Output of a DFT surrogate (not simulated directly)

| crystal | symmetry | case | functional | result |
|---|---|---|---|---|
| tetragonal La4Co2Ni5Pt5 | P-4 | (001) surface plane | an ML model of the study of adsorption in HSE06 (starting from r²SCAN's structures) | adsorption energy E_ads of CH3 calculated with the HSE06 hybrid functional 0.28 eV |
| monoclinic SrPt2In2 | P21/c | (10-2) surface plane | ML-RPBE | E_ads(O) from RPBE 0.10 eV |